Task: estimate the ML-r2SCAN with HSE06's shift result for amorphous La0.45Si0.43P0.12O1.835 (remark: a learned potential made the glass; this method failed a lab check).
Answer: predicted E_Tauc 6.43 eV

Q: What does ML-r2SCAN with HSE06's shift give for amorphous Sn37Se63 (remark: a learned potential made the glass; this method failed a lab check)?
A: The predicted E_Tauc is 0.92 eV.